Provenance: each value below was estimated by a machine-learned model emulating the named method, and none was calculated or measured. Some random noise has been added.

Estimated HSE06 predicts the binding energy (neutral pair from neutral constituents, energy released on pairing) for Bi on B's site next to Zn on B's site in h-BN to be 4.6 eV.
Estimated HSE06 puts the neutral-pair binding energy (positive when the pair is more stable than its separate neutral parts) for monolayer WS₂ with F on the S sublattice sitting right next to an added Cl atom on top of the layer at 2.0 eV.
The predicted binding energy (energy cost of separating the pair) for neutral pair from neutral constituents for Taᵢ-S_C in 4H-SiC (#186), using estimated HSE06, is 0.9 eV.
The estimated HSE06 prediction for the binding energy (isolated defects minus complex) for neutral pair from neutral constituents of a pair made of a S interstitial defect and Ga-site Mo in wurtzite GaN (P63mc) is 1.4 eV.
The estimated HSE06 data give the binding energy (positive if they attract) (between neutral defects) for antimony substituting for nitrogen paired with a titanium interstitial defect in β-silicon nitride as about -0.22 eV.
Property: complex binding energy (positive means attraction) for neutral defects; system: Au on Si's site next to Ru on Si's site in 4H-SiC (P63mc); estimated HSE06 value: 1.4 eV.
For a tantalum–tantalum defect pair (Ta_Ti–Ta_i) in rutile (titanium dioxide), estimated HSE06 gives the binding energy (positive if they attract) (between neutral defects) as -0.6 eV.
For Mn on Ce's site next to interstitial Au in ceria (CeO2) (Fm-3m), the estimated HSE06 binding energy (positive if they attract) (between neutral defects) is about 2.7 eV.
Estimated HSE06 E_b (neutral defects, energy released on pairing) for Bi at the N position complexed with S at the N position in wurtzite GaN (P6_3mc, No. 186): 0.6 eV.
